Machine-learning estimates, not calculations

Mg on Sc's site next to Y on Sc's site in cubic Sc2O3 (Ia-3) was studied in ML-predicted hybrid DFT (HSE06), where its association energy for neutral pair from neutral constituents (energy cost of separating the pair) equals 0.15 eV.

The boron-germanium pair (B_Ga–Ge_Ga) in beta-gallia was studied in estimated hybrid DFT (HSE06) (remark: shallow levels aren't counted), where its (+/2+) double donor level above the valence band equals 0.29 eV.

Br migration by the vacancy mechanism in HfSiO4 (I41/amd) (zircon-type, on O's site, paired with a vacancy of O, charge +1) was studied in ML-DFT (r2SCAN), where its migration barrier equals 4.33 eV.

The niobium-carbon pair (Nb_Ga–C_i) in cubic gallium monoarsenide was studied in ML-predicted hybrid DFT (HSE06) (remark: shallow levels aren't counted), where its (0/+) donor level above the valence band equals 0.61 eV.

Within estimated hybrid DFT (HSE06), a vacancy of Zn next to interstitial Cr in zinc-blende ZnS (F-43m) is found to have an association energy for (v_Zn-Cr_i)^{••} formed from v_Zn^{×} + Cr_i^{••} (energy cost of separating the pair) of 1.5 eV.

Within ML-DFT (r2SCAN), diffusion of interstitial zirconium in zinc-blende cadmium(II) telluride (No. 216) (net charge +4) is found to have a migration barrier of 1.44 eV.

The sulfur-chromium pair (S_N–Cr_i) in wurtzite aluminium nitride was studied in ML-estimated hybrid DFT (HSE06), where its association energy for neutral pair from neutral constituents (energy cost of separating the pair) equals 0.88 eV.

Sn migration by the vacancy mechanism in ZnTe (F-43m) (zinc-blende, on Zn's site, paired with a vacancy of Zn, charge 0) was studied in ML-predicted DFT (r2SCAN), where its migration barrier equals 1.5 eV.

Within ML-hybrid DFT (HSE06), F migration by the vacancy mechanism in TiO2 (I41/amd) (anatase, on O's site, paired with a vacancy of O, charge +1) is found to have a migration barrier of 2.37 eV.

Zn on Ge's site next to interstitial O in diamond-cubic Ge (Fd-3m) was studied in estimated hybrid DFT (HSE06) (remark: shallow levels aren't counted), where its (-/0) acceptor level below the conduction band equals 0.67 eV.

Cl migration by the interstitial mechanism in Si (Fd-3m) (diamond-cubic, charge -1) was studied in surrogate DFT (r2SCAN), where its migration barrier equals 1.29 eV.

The silver-barium pair (Ag_Al–Ba_La) in rhombohedral lanthanum aluminum oxide (No. 167) was studied in ML-estimated hybrid DFT (HSE06), where its association energy for (Ag_Al-Ba_La)′ formed from Ag_Al^{×} + Ba_La′ (energy cost of separating the pair) equals 0.25 eV.

Diffusion of interstitial phosphorus in 3C-carborundum (No. 216) (doubly positive) was studied in ML-DFT (r2SCAN), where its migration barrier equals 2.16 eV.

The arsenic-lanthanum pair (As_Al–La_Al) in alpha-aluminium oxide was studied in surrogate hybrid DFT (HSE06), where its association energy for (As_Al-La_Al)^{•••} formed from As_Al^{••} + La_Al^{•} (energy cost of separating the pair) equals -0.17 eV.

Within ML-estimated DFT (r2SCAN), the tin–vacancy pair moving on the calcium sublattice in fluorite-type calcium difluoride (No. 225) (net charge 0) is found to have a migration barrier of 2.4 eV.

The antimony-zirconium pair (Sb_Si–Zr_Si) in quartz (silicon(IV) oxide) (No. 154) was studied in surrogate hybrid DFT (HSE06) (remark: shallow levels aren't counted), where its (-/+) transition level above the valence band equals 4.53 eV.

Within ML-estimated hybrid DFT (HSE06), the boron-boron pair (B_Ga–B_Ga) in wurtzite gallium mononitride is found to have an association energy for (B_Ga-B_Ga)^{•} formed from B_Ga^{×} + B_Ga^{•} (energy cost of separating the pair) of 0.51 eV.

The silicon-chromium pair (Si_Zr–Cr_i) in monoclinic zirconium oxide (No. 14) was studied in ML-estimated hybrid DFT (HSE06) (remark: shallow levels aren't counted), where its (+/2+) double donor level above the valence band equals 2.82 eV.

Within surrogate hybrid DFT (HSE06), the niobium-vacancy pair (Nb_Mo–v_Mo) in 2H-molybdenum(IV) sulfide is found to have an association energy for (Nb_Mo-v_Mo)′ formed from Nb_Mo′ + v_Mo^{×} (energy cost of separating the pair) of 0.21 eV.

The rhenium-silicon pair (Re_Hf–Si_O) in ferroelectric orthorhombic hafnium dioxide was studied in surrogate hybrid DFT (HSE06), where its association energy for (Re_Hf-Si_O)′′′′′′′ formed from Re_Hf′′′′′ + Si_O′′ (energy cost of separating the pair) equals -0.43 eV.

Hf on Si's site next to Re on Si's site in β-Si3N4 (P63/m) was studied in ML-predicted hybrid DFT (HSE06), where its association energy for Fermi energy at the valence band edge (energy cost of separating the pair) equals 0.16 eV.

The silicon-sodium pair (Si_Hf–Na_i) in hafnium zirconate (No. 7) (ordered alloy) was studied in ML-hybrid DFT (HSE06), where its association energy for (Si_Hf-Na_i)^{•} formed from Si_Hf^{×} + Na_i^{•} (energy cost of separating the pair) equals 0.82 eV.

S migration by the interstitial mechanism in C (Fd-3m) (diamond-cubic, charge +2) was studied in ML-estimated DFT (r2SCAN), where its migration barrier equals 2.47 eV.

Within ML-predicted hybrid DFT (HSE06), the bromine-oxygen pair (Br_N–O_N) in h-boron nitride (No. 194) (remark: shallow levels aren't counted) is found to have a donor ionization energy (0/+) of 0.96 eV.

Within ML-predicted DFT (r2SCAN), diffusion of interstitial palladium in rhombohedral yttrium oxide fluoride (No. 166) (doubly positive) is found to have a migration barrier of 1.92 eV.

Diffusion of interstitial tantalum in orthorhombic yttrium(III) fluoride (No. 62) (net charge +5) was studied in ML-DFT (r2SCAN), where its migration barrier equals 2.61 eV.

Within ML-predicted DFT (r2SCAN), the molybdenum–vacancy pair moving on the silver sublattice in fcc metallic silver (No. 225) is found to have a migration barrier of 0.71 eV.

The selenium–vacancy pair moving on the arsenic sublattice in zinc-blende aluminium arsenide (No. 216) (doubly positive) was studied in estimated DFT (r2SCAN), where its migration barrier equals 2.51 eV.

The aluminum-titanium pair (Al_Ge–Ti_Ge) in alpha-quartz germanium oxide was studied in estimated hybrid DFT (HSE06), where its association energy for Fermi level at the host's own trapped hole's level (energy cost of separating the pair) equals 0.13 eV.

Within surrogate hybrid DFT (HSE06), chlorine on the oxygen site neighboring an interstitial vanadium atom in c-indium sesquioxide (remark: shallow levels aren't counted) is found to have a (2+/3+) triple donor level above the valence band of 1.97 eV.

Within surrogate DFT (r2SCAN), the cadmium–vacancy pair moving on the boron sublattice in zinc-blende boron monoarsenide (No. 216) (doubly positive) is found to have a migration barrier of 3.47 eV.